# ML estimates for real and hypothetical materials (not simulated directly)

Calculations on the (2-1-13) surface plane of rhombohedral BaLaScZrO<sub>6</sub> (R3, rhombohedral) (from the bulk band edges) with ML-r²SCAN yield an ionisation energy of 6.06 eV.
Calculations on the (100) surface plane of orthorhombic Ba<sub>3</sub>SbP (Pnma, orthorhombic) (from the bulk band edges) with ML-HSE06 yield an ionisation energy of 2.55 eV.